Approximate values from a learned model for real and hypothetical materials.

At the ML-DFT-r2SCAN level, FrPb(CO$_3$)F (space group Pmma) shows a density-of-states mass of conduction electrons of 1.22 m0. According to ML-DFT-r2SCAN, Cd3BeS8 (space group R3) has a density-of-states mass of conduction electrons of 1.15 m0. At the ML-DFT-r2SCAN level, ZnFeO2 (space group C2/m) shows a density-of-states mass of conduction electrons of 0.39 m0. At the ML-DFT-r2SCAN level, Cs2NaLaF6 (space group Fm-3m) shows a density-of-states mass of conduction electrons of 21.7 m0. At the ML-DFT-r2SCAN level, Sr2NdSbO6 (space group P21/c) shows a density-of-states mass of conduction electrons of 0.58 m0. At the ML-r²SCAN+rVV10 level, C$_{34}$H$_{20}$MgO$_8$ (space group P$\bar{1}$) shows a density-of-states mass of conduction electrons of 6.9 m0. At the ML-DFT-r2SCAN level, Cs2SiTe3 (space group C2/m) shows a density-of-states mass of conduction electrons of 1.41 m0. At the ML-DFT-r2SCAN level, RbCa$_3$IrO$_5$ (space group I4) shows a density-of-states mass of conduction electrons of 8.5 m0. According to ML-DFT-r2SCAN, NaRh(TiO3)2 (space group R-3) has a density-of-states mass of conduction electrons of 12.0 m0. According to ML-r²SCAN+rVV10, CsNaZnS$_2$ (space group Ama2) has a density-of-states mass of conduction electrons of 0.30 m0. According to ML-r²SCAN+rVV10, Ca$_4$GeBr$_4$ (space group C2/m) has a density-of-states mass of conduction electrons of 0.85 m0. At the ML-r²SCAN+U level, Na$_2$Ni$_3$Cl$_8$ (space group C2/m) shows a density-of-states mass of conduction electrons of 10.2 m0.